Machine-learning estimates, not calculations

2H-MoS2, one F atom in place of a host S atom directly beside Cr at an interstitial site by ML-HSE06 => binding energy (positive if they attract) (F_S(0) + Cr_i(+1) → F_S–Cr_i(+1)) 0.97 eV